Cu2ZnSiS4 in I-42m, V on Si's site / ML-r²SCAN with HSE06 band edges (remark: further charges may be stable) / ε(+/0) − E_v: 0.4 eV
Mn3Cr15Cu19Si in P4/mmm / ML-DFT (r2SCAN) / intraband plasma frequency: 2.7 eV
amorphous S45Sn34Te21 / ML-r²SCAN with HSE06's shift (remark: a learned potential made the glass; this method failed a lab check) / estimated Tauc-plot optical bandgap: 0.7 eV
Li3Cu3Re2O12 in P1 / ML-r²SCAN+U / ΔE_f: -1.5 eV per atom
In16SbAs15 in I-43m / ML-r²SCAN+rVV10 / incompressibility: 58 GPa
monolayer WSSe (S side down) on Pd(110) / ML-r²SCAN+rVV10 / rigid work of separation: 1.5 J/m²
rhodium vanadium silicide Rh2VSi in I4/mmm / ML-DFT (r2SCAN) / intraband plasma frequency: 3.1 eV
Rb3YSc2O6 in P63/mcm, (0001) surface / ML-DFT (r2SCAN) / ionization potential: 1.5 eV